Approximate values from a learned model for known or invented materials (not simulated directly).

1. orthorhombic SnTeO4 (space group Pnc2), at T = 300 K: ML-r2SCAN meta-GGA anharmonic phonon line width in % of frequency (heat-capacity-weighted average) 1.7
2. rhombohedral Rb2ZrAs6O18 (space group R-3), at T = 300 K: ML-r2SCAN meta-GGA anharmonic phonon line width in % of frequency (heat-capacity-weighted average) 2.7
3. Gd3CuAuO7 (space group P42nm), at 300 K: ML-r2SCAN meta-GGA anharmonic phonon line width in % of frequency (heat-capacity-weighted average) 2.6
4. monoclinic VBaSbO7 (space group Cc), at T = 300 K: ML-r2SCAN meta-GGA anharmonic phonon line width in % of frequency (heat-capacity-weighted average) 3.8
5. monoclinic SnTiO4 (space group C2/c), at T = 300 K: ML-r2SCAN meta-GGA anharmonic phonon line width in % of frequency (heat-capacity-weighted average) 2.4
6. rhombohedral AlSc2LuS6 (space group R3), at T = 300 K: ML-r2SCAN meta-GGA anharmonic phonon line width in % of frequency (heat-capacity-weighted average) 2.1
7. Ce3AgGeTe7 (space group P63), at 300 K: ML-r2SCAN meta-GGA anharmonic phonon line width in % of frequency (heat-capacity-weighted average) 2.5
8. monoclinic CuCaSe2O8 (space group P2_1/c), at T = 300 K: ML-r2SCAN meta-GGA anharmonic phonon line width in % of frequency (heat-capacity-weighted average) 3.3
9. triclinic CeFeF6 (space group P-1), at T = 300 K: ML-r²SCAN+U anharmonic phonon line width in % of frequency (heat-capacity-weighted average) 6.1
10. triclinic W2Fe2Sc2YO12 (space group P-1), at T = 300 K: ML-r2SCAN meta-GGA anharmonic phonon line width in % of frequency (heat-capacity-weighted average) 2.8
11. monoclinic Mo2Ni3Ac2As6O26 (space group C2/m), at T = 300 K: ML-r²SCAN+U anharmonic phonon line width in % of frequency (heat-capacity-weighted average) 2.3
12. Sr4SO3 (space group P2/c), at 300 K: ML-r²SCAN+rVV10 anharmonic phonon line width in % of frequency (heat-capacity-weighted average) 2.7
13. β-MoAg2O4, at T = 300 K: ML-r²SCAN+U anharmonic phonon line width in % of frequency (heat-capacity-weighted average) 7.9
14. orthorhombic B3AsO6 (space group P2_12_12_1), at T = 300 K: ML-r2SCAN meta-GGA anharmonic phonon line width in % of frequency (heat-capacity-weighted average) 3.8
15. monoclinic SrAgF6 (space group P2_1/c), at T = 300 K: ML-r²SCAN+U anharmonic phonon line width in % of frequency (heat-capacity-weighted average) 4.8
16. orthorhombic Al5P3S3 (space group Pmm2), at T = 300 K: ML-r²SCAN+rVV10 anharmonic phonon line width in % of frequency (heat-capacity-weighted average) 0.5
17. triclinic FePbF6 (space group P-1), at T = 300 K: ML-r²SCAN+U anharmonic phonon line width in % of frequency (heat-capacity-weighted average) 5.7
18. NiGa(BO3)2 (space group P-1), at 300 K: ML-r²SCAN+U anharmonic phonon line width in % of frequency (heat-capacity-weighted average) 1.1
19. hexagonal TeO3 (space group P6_3), at T = 300 K: ML-r2SCAN meta-GGA anharmonic phonon line width in % of frequency (heat-capacity-weighted average) 0.7
20. CsK3YCr3Te4Se4 (space group F-43m), at 300 K: ML-r²SCAN+rVV10 anharmonic phonon line width in % of frequency (heat-capacity-weighted average) 2.4
21. monoclinic Bi2YCs3S6 (space group C2/m), at T = 300 K: ML-r²SCAN+rVV10 anharmonic phonon line width in % of frequency (heat-capacity-weighted average) 4.9
22. La4Ga4Te3SO24 (space group P-31c), at 300 K: ML-r2SCAN meta-GGA anharmonic phonon line width in % of frequency (heat-capacity-weighted average) 2.0
23. monoclinic OsHgAc2O8 (space group C2/m), at T = 300 K: ML-r2SCAN meta-GGA anharmonic phonon line width in % of frequency (heat-capacity-weighted average) 2.6
24. monoclinic NbGd2O5 (space group C2/m), at T = 300 K: ML-r2SCAN meta-GGA anharmonic phonon line width in % of frequency (heat-capacity-weighted average) 3.1